Machine-learning estimates, not calculations

Crystal & Method & Work of separation W_sep [J m⁻²] \\
\hline
orthorhombic BeSiN2(010)/monoclinic HgCdO2(11-1) interface & ML-r²SCAN+rVV10 & 2.43 \\